Estimated by a model fitted to DFT

With ML-predicted HSE06, we obtain for the C_i-Na_i pair in monoclinic HfO2 (space group P21/c) a binding energy evaluated at mid-gap of 0.05 eV.
With estimated HSE06, we obtain for Hf migration by the vacancy mechanism in BeO (space group P63mc) (wurtzite, on Be's site, paired with a vacancy of Be, charge 0) a rate-limiting migration barrier of 2.51 eV.
Calculations on Si on Zr's site next to interstitial Mn in monoclinic ZrO2 (space group P21/c) with ML-estimated HSE06 yield a binding energy for E_F pinned at the host's own trapped hole's level of 0.87 eV.
Calculations on Al_i^+1 in TiO2 (rutile) with ML-r2SCAN yield a kinetic barrier to long-range diffusion of 1.23 eV.
With surrogate r2SCAN, we obtain for mobile interstitial P with charge +1 in bulk 2H-WS2 a hopping barrier for long-range diffusion of 0.96 eV.
With estimated HSE06, we obtain for Na on B's site next to a vacancy of B in BN (space group F-43m) a complex binding energy with E_F at mid-gap of 1.65 eV.
With surrogate HSE06, we obtain for Be at a site normally held by Ga next to one Y atom in place of a host Ga atom in wurtzite GaN (space group P63mc) a reaction energy gain for Be_Ga(-1) + Y_Ga(0) → Be_Ga–Y_Ga(-1) of 0.2 eV.
With surrogate HSE06, we obtain for Y on Ga's site next to interstitial F in In0.5Ga0.5As, with In and Ga in alternate (001) planes (the real alloy is mostly random) a neutral-state association energy of 0.44 eV.
With ML-estimated HSE06, we obtain for Sb_i, q = +2 in germanium a migration energy of 1.2 eV.
With ML-estimated HSE06, we obtain for a nearest-neighbor pair of an extra, interstitial lithium atom and barium replacing a scandium atom in cubic Sc2O3 a binding energy with pair and constituents neutral of 4.77 eV.
With surrogate HSE06, we obtain for a vacancy on the O site paired with a Na atom at an interstitial site in α-quartz SiO2 (space group P3221) a pair binding energy for a Fermi level at mid-gap of -0.02 eV.
With ML-r2SCAN, we obtain for C(O) diffusing via V(O) [0] in GeO2 (space group P42/mnm) (rutile) a diffusion barrier of 2.87 eV.